# Estimates from a network trained on simulations for possibly hypothetical materials (not first-principles results)

Calculations on a (11-23) slab of rhombohedral TlBa4InNb2O12 (R-3) with ML-DFT (r2SCAN) yield a VBM depth below vacuum of 5.24 eV. Calculations on the (10-10) surface of Ba6Pa6TiRuO24 (R-3c) with ML-DFT (r2SCAN) yield a VBM depth below vacuum of 3.03 eV. With ML-r2SCAN+rVV10, we obtain for a (110) slab of cubic Ag3Sn2Si3Ge6 (I-43m) a VBM depth below vacuum of 4.91 eV. Calculations on a (010) slab of orthorhombic Ca2LaYAl2O8 (Pmc21) with ML-DFT (r2SCAN) yield a VBM depth below vacuum of 5.67 eV. Calculations on a (121) slab of olivine-type LiNiPO4 with ML-r2SCAN+U yield a VBM depth below vacuum of 6.78 eV. Calculations on a (001) slab of triclinic C10H12N2OS2 (P-1) with ML-r2SCAN+rVV10 yield a VBM depth below vacuum of 5.15 eV. With ML-DFT (r2SCAN), we obtain for a (010) slab of monoclinic LiAg2VO4 (P21/c) a VBM depth below vacuum of 5.87 eV. Calculations on the (01-11) surface of Hf7Ti(CN2)4N8 (P3m1) with ML-DFT (r2SCAN) yield a VBM depth below vacuum of 5.57 eV. With ML-r2SCAN+rVV10, we obtain for a (111) slab of triclinic BaTeO2(SO4) (P1) a VBM depth below vacuum of 6.62 eV. With ML-r2SCAN+rVV10, we obtain for a (10-1) slab of monoclinic Na3SiBi2 (P21/c) a VBM depth below vacuum of 3.10 eV. Calculations on a (010) slab of triclinic Tl3SiTe3 (P-1) with ML-DFT (r2SCAN) yield a VBM depth below vacuum of 4.56 eV. With ML-r2SCAN+rVV10, we obtain for the (101) surface of P4S3Cl2 (Pnma) a VBM depth below vacuum of 6.45 eV. With ML-r2SCAN+U, we obtain for the (21-2) surface of Mg8Ba3Zn2O13 (P-1) a VBM depth below vacuum of 4.24 eV. Calculations on a (100) slab of orthorhombic InTi2SbO8 (Immm) with ML-DFT (r2SCAN) yield a VBM depth below vacuum of 7.74 eV. With ML-DFT (r2SCAN), we obtain for a (001) slab of monoclinic Rb2Ti2O5 (C2/m) a VBM depth below vacuum of 4.99 eV. With ML-DFT (r2SCAN), we obtain for the (110) surface of AgSmSi2O6 (C2/c) (remark: 4f levels left out) a VBM depth below vacuum of 6.31 eV.